Crystal, Space group, Case, Functional, Remark, Result
HfFe4Ni15, I41/amd, (110) surface, ML-r2SCAN, -, surface energy 2.58 J/m²
tetragonal Mg₃₀YNbO₃₂, "P4/mmm, No. 123", -, ML-r2SCAN+U, -, predicted band gap 1.08 eV
orthorhombic MgNSe, "Pbca, No. 61", -, ML-r2SCAN, -, electronic permittivity 4.06
orthorhombic HfNbC, "Pmmn, No. 59", -, ML-r2SCAN, -, energy of formation -0.64 eV per atom
orthorhombic ordered TlCu₂HgTe₀.₅Se₁.₅, "F222, No. 22", -, ML-r2SCAN+rVV10, -, bulk modulus 39.7 GPa
rhombohedral Ba₈Rh₃Pd, "R3̄m, No. 166", -, ML-r2SCAN+rVV10, -, bulk modulus 14.9 GPa
La3Pd5, Cmcm, -, ML-r2SCAN, -, resistivity at 300 K 59 μΩ cm
hexagonal Sm₆Lu₂Al₆W₃O₃₀, "P6̄, No. 174", -, ML-r2SCAN, without LO-TO splitting, top optical phonon 894 cm⁻¹
hexagonal Hg₂H₂I₃NO₈, "P6₃mc, No. 186", -, ML-HSE06, -, electronic permittivity 3.84
orthorhombic Ca₂ZnO₃, "Cmc2₁, No. 36", "Y_Ca defect, optimal growth conditions for forming the defect", ML-r2SCAN with HSE06 band edges, further charges may be stable, formation energy with Fermi level in mid gap -0.54 eV
KY(SO4)2, R-3, -, ML-r2SCAN, -, hole mass 9.6 m_e
triclinic C₂₀H₁₂Be₃N₁₄S₆, "P1̄, No. 2", -, ML-r2SCAN+rVV10, -, energy of formation 0.00 eV per atom
orthorhombic Na₂Pd₃O₄, "Immm, No. 71", absolute temperature 300 K, ML-r2SCAN, -, isotopically pure lattice thermal conductivity 20.9 W/(m K)
In₃Zr deposited on a-HfSiO₄, -, -, ML-r2SCAN, a learned potential made the glass; this method failed a lab check, effective work function 4.19 eV
"Nb₃Os on a Si (110) substrate, with interfacial Pt", -, -, ML-r2SCAN with HSE06 band edges, this method failed a lab check, electron barrier 0.56 eV
Mg, I41/amd, dilute Ir solute, ML-r2SCAN, -, heat of solution from its element -1.01 eV
tetragonal ordered Sn₀.₂₅Ge₀.₅Si₀.₂₅, "I4̄2d, No. 122", Hᵢ defect, "an ML model of the study of a defect (r2SCAN, against HSE06's band edges)", further charges may be stable, "defect's formation energy in mid-gap, under the growth that favours it 1.88 eV"
triclinic Zn₂B₃RhO₈, "P1̄, No. 2", -, ML-r2SCAN+U and HSE06, -, static permittivity 7.5
cubic Be₆Sb₂N, "Fm3̄m, No. 225", -, ML-r2SCAN, -, shear modulus 21.4 GPa
melt-quenched amorphous Ge₀.₄₈As₀.₁₅P₀.₀₅S₀.₃₂, -, -, ML-r2SCAN+rVV10, a learned potential made the glass, formation energy -0.05 eV/atom
HfAl₃ on a diamond (001) substrate, -, -, ML-r2SCAN, -, interface energy 3.70 J/m²
KMgSb, F-43m, (110) surface, ML-r2SCAN+rVV10, -, ionization potential 3.62 eV
triclinic Mg₂B₂O₅ (dimagnesium diborate), "P1̄, No. 2", -, ML-r2SCAN, -, static permittivity 6.8
trigonal Ca₂Au₆In(0001) slab, "P3̄m1, No. 164", -, ML-r2SCAN, -, surface energy 0.75 J/m²
"fcc Au (111) on hexagonal HfB₂ (101̄1), coincidence cell 4", -, -, ML-r2SCAN+rVV10, this method failed a lab check, work of separation 2.83 J/m²
"crystalline Cr₃TiN₄ deposited on a-HfO₂, with 4.5 O/nm² at the interface", -, -, ML-r2SCAN, a learned potential made the glass, unrelaxed work of separation 3.82 J/m²
amorphous Fe67Co20Hf13, -, -, ML-r2SCAN, a learned potential made the glass, density 9.30 g/cm³
SrCu4TiO(AsO4)4, P4212, -, ML-r2SCAN and HSE06, -, static permittivity 9.7
Hf4NiC3, P4/mmm, -, ML-PBEsol, -, bulk modulus 210 GPa
trigonal Ti₃NbTl₂C₂(112̄2) slab, "P3m1, No. 156", -, ML-r2SCAN, -, surface energy 1.91 J/m²
monoclinic Na₂CO₃ (disodium carbonate), "P2₁/m, No. 11", "(1 0 0) surface, from the bulk band edges", ML-HSE06, -, ionization potential 5.97 eV
tetragonal Ni₂AgGa₂, "P4/mbm, No. 127", -, ML-r2SCAN, -, predicted band gap 0.00 eV